Task: estimate the ML-r2SCAN+rVV10 result for amorphous La68Zr24Ta8 oxide (remark: a learned potential made the glass).
Answer: elastic modulus (E) 91 GPa

Task: estimate the ML-r2SCAN+rVV10 result for cubic Ti2C (110)/rhombohedral LaAlO3 (0001) (remark: this method failed a lab check).
Answer: work of separation (WoS) 2.41 J m⁻²

Q: What does ML-r2SCAN give for the neutral V_{Se} defect in K3SnSe3 (P21/c, #14) (μ_Se at the Se-rich limit)?
A: The formation energy E_f is 1.92 eV.

Task: estimate the ML-r2SCAN result for Sc4PdZn3 (P4/mmm, #123).
Answer: E_f -0.54 eV per atom

Q: What does ML-r2SCAN+rVV10, quasi-harmonic to first order give for LiC4 (Immm, #71)?
A: The direction-averaged linear expansion coefficient α_L(300 K) computed with the r2SCAN functional is 19.8 10⁻⁶/K.

Task: estimate the ML-r2SCAN+rVV10 with HSE06 band edges result for Cu vacancy in BaYCuS3 (Cmcm) (in the growth that favours it most) (remark: further charges may be stable).
Answer: ΔH_f (E_F = E_VBM + E_g/2) -0.02 eV

Q: What does an ML model of a learned potential give for a-Si18Te19S63 (at.%)?
A: The ρ_mass is 2.68 g/cm^3.

Q: What does ML-r2SCAN give for 83SiO<sub>2</sub>·11MgO·6TiO<sub>2</sub> glass (remark: a learned potential made the glass)?
A: The estimated electronic gap counting tail states is 3.33 eV.

Q: What does ML-r2SCAN+U give for Zn2Fe3MoO8 (R-3m) (remark: without LO-TO splitting)?
A: The highest Γ-point phonon frequency is 672 cm-1.

Task: estimate the ML-r2SCAN result for ditantalum nitride (P4/mmm, #123).
Answer: unscreened plasma frequency ω_p from the r²SCAN functional 6.15 eV

Q: What does ML-r2SCAN, from the Fermi surface give for Hf7Ti28V4N36 (P-6m2)?
A: The average plasma frequency ω_p is 2.30 eV.

Task: estimate the ML-r2SCAN with HSE06's shift result for a-MgO–SrO (85 mol% MgO, 15 mol% SrO) (remark: a learned potential made the glass; this method failed a lab check).
Answer: estimated Tauc optical gap 4.16 eV